Surrogate-model predictions

At the ML-estimated r²SCAN+rVV10 level, Fm-3m Co2FeAl(100) on Fd-3m Si(100) (remark: this method failed a lab check: work of separation) shows a work per unit area to separate the interface into two free surfaces of 5.24 J/m². According to ML-estimated r²SCAN+rVV10, HfN(100) with a Zn(0001) overlayer has a work per unit area to separate the interface into two free surfaces of 1.77 J/m². According to ML-estimated r²SCAN+rVV10, Bi₂O₂Se(101) with a Nb₃Te(111) overlayer (remark: this method failed a lab check: work of separation) has a work per unit area to separate the interface into two free surfaces of 2.61 J/m². At the ML-estimated r²SCAN+rVV10 level, Ni(001) on BeAl2O4(101) (olivine structure) (remark: this method failed a lab check: a work of adhesion's change between two substrates) shows a reversible work per unit area to separate the interface into two free surfaces of 1.58 J/m². According to ML-estimated r²SCAN+rVV10, NaYS₂(101̄4) with an YPt₂(110) overlayer (remark: this method failed a lab check: work of separation) has a work per unit area to separate the interface into two free surfaces of 1.57 J/m². At the ML-estimated r²SCAN+rVV10 level, trigonal SiO₂(101̄0) with a PrHg(111) overlayer (remark: this method failed a lab check: work of separation) shows a work per unit area to separate the interface into two free surfaces of 2.95 J/m². At the ML-estimated r²SCAN+rVV10 level, As₂Se₃(010) with a WSe₂(0001) overlayer shows a work per unit area to separate the interface into two free surfaces of 0.27 J/m². According to ML-estimated r²SCAN+rVV10, AlAs(100) with an In(101) overlayer (remark: this method failed a lab check: work of separation) has a work per unit area to separate the interface into two free surfaces of 1.07 J/m². According to ML-estimated r²SCAN+rVV10, HoRh(100) with a Ru(0001) overlayer has a work per unit area to separate the interface into two free surfaces of 4.35 J/m². According to ML-estimated r²SCAN+rVV10, K₂Te(111) with a V₃Sb(100) overlayer (remark: this method failed a lab check: work of separation) has a work per unit area to separate the interface into two free surfaces of 0.76 J/m². At the ML-estimated r²SCAN+rVV10 level, P6222 NbSi2(10-11) on P41212 TeO2(100) (remark: this method failed a lab check: work of separation) shows a work per unit area to separate the interface into two free surfaces of 2.05 J/m². According to ML-estimated r²SCAN+rVV10, Pm-3n Mo3Ga(111) on Pm-3m NdB6(111) has a work per unit area to separate the interface into two free surfaces of 3.05 J/m². According to ML-estimated r²SCAN+rVV10, Fddd TiSi2(010) on P3121 AlAsO4(0001) (remark: this method failed a lab check: work of separation) has a work per unit area to separate the interface into two free surfaces of 1.37 J/m². According to ML-estimated r²SCAN+rVV10, Fm-3m Co2FeAl(110) on Fm-3m Rb2O(111) (remark: this method failed a lab check: work of separation) has a work per unit area to separate the interface into two free surfaces of 0.61 J/m². At the ML-estimated r²SCAN+rVV10 level, SrCl₂(111) with a TiRe(111) overlayer (remark: this method failed a lab check: work of separation) shows a work per unit area to separate the interface into two free surfaces of 0.73 J/m². At the ML-estimated r²SCAN+rVV10 level, I-42d ZnGeAs2(110) on Fm-3m Mg2Sn(110) shows a work per unit area to separate the interface into two free surfaces of 1.11 J/m². At the ML-estimated r²SCAN+rVV10 level, TaRu(111) with a Mo(100) overlayer shows a work per unit area to separate the interface into two free surfaces of 5.15 J/m². At the ML-estimated r²SCAN+rVV10 level, P-3m1 Ta2C(01-11) on Im-3m Li(111) shows a work per unit area to separate the interface into two free surfaces of 1.98 J/m². At the ML-estimated r²SCAN+rVV10 level, Ca₄As₂O(101) with a KLaTe₂(101̄1) overlayer shows a work per unit area to separate the interface into two free surfaces of 1.08 J/m². According to ML-estimated r²SCAN+rVV10, PbS(100) with a Ta(110) overlayer (remark: this method failed a lab check: work of separation) has a work per unit area to separate the interface into two free surfaces of 3.05 J/m². At the ML-estimated r²SCAN+rVV10 level, Ca₃GeO(121) with a MnAs(101̄1) overlayer (remark: this method failed a lab check: work of separation) shows a work per unit area to separate the interface into two free surfaces of 1.47 J/m². At the ML-estimated r²SCAN+rVV10 level, LuPd(111) with an Y₅Ge₃(0001) overlayer shows a work per unit area to separate the interface into two free surfaces of 2.75 J/m². According to ML-estimated r²SCAN+rVV10, NbAu₂(112̄0) with a Cr₃C₂(001) overlayer has a work per unit area to separate the interface into two free surfaces of 4.56 J/m². At the ML-estimated r²SCAN+rVV10 level, YCuS₂(101) with a BaMoO₄(112) overlayer shows a work per unit area to separate the interface into two free surfaces of 0.6 J/m².